Estimates, from a fitted model

Columns: ML-estimated formation enthalpy [eV/atom]; ML-estimated bulk modulus [GPa]; ML-estimated mean atomic volume [Å³]
La₂Cd₄Ge₃O₁₃ is -2.20 110 14.0
GaSi₂ is 0.00 78 18.5
Nb₀.₅Ta₀.₅N₀.₉₉₆ is -1.26 340 10.7
Sc₃SbO₃ is -3.01 110 15.4
SbTeI₄Cl₅ is -0.50 11 36
cubic Ho₄Bi₃ [No. 220] is -0.91 66 28
Ru₃Si is -0.27 280 13.1
LaBiO₃ is -2.50 74 16.5
MgMo₂ is 0.10 160 16.9
Gd2Pd2O7 is -2.11 190 12.0
Sb₅Bi₂ is -0.04 39 32
Rb₄HgI₆ is -1.34 11 45
RbYb(MoO₄)₂ is -2.58 55 16.0
Bi2MnO4 is -1.50 53 16.1
Rb₂SeBr₆ is -1.03 16 32
Hf₅Al₃ is -0.37 120 19.9
DyFO is -4.22 140 13.2
La₂Na₂O₂ is -2.01 35 24
Ta₃Si is -0.35 210 16.7
Ho2Si3O9 is -3.50 110 12.7
InOI (indium oxide iodide) is -1.29 33 25
Nb₂O is -1.45 230 14.0
tetragonal Ce₃Si₂ [No. 127] is -0.74 53 26
LiScSnRh2 is -0.74 120 16.1
ZrBeBr2Cl4 is -1.78 12 28
MgSe₅Ti₂ is -1.26 58 22
PCl₅ (phosphorus(V) chloride) is -0.75 7.5 28
NaTbCl4 is -2.45 26 26
Hg₃As₂S₆ is -0.21 25 24
Tl(AgSe)₂ is -0.18 38 24
orthorhombic Cr₂SiO₄F₂ [No. 62] is -2.83 130 10.5
TeIr₂ is 0.08 100 18.6